Estimates for ideal, clean interfaces

Q: What does estimated r2SCAN+rVV10 give for Fd-3m LuRh2(111) on Fm-3m Yb(100)?
A: The work of separation is 2.9 J/m².

Q: What does estimated r2SCAN+rVV10 give for TcP3(100) covered by Nb2Se(100) (remark: this method failed a lab check: work of separation)?
A: The work of separation is 1.8 J/m².

Q: What does estimated r2SCAN+rVV10 give for PdCu3(110) covered by Cu(100)?
A: The work of separation is 3.6 J/m².

Task: estimate the estimated r2SCAN+rVV10 result for AgScO2(01-12) covered by CoGa3(100) (remark: this method failed a lab check: work of separation).
Answer: work of separation 1.3 J/m²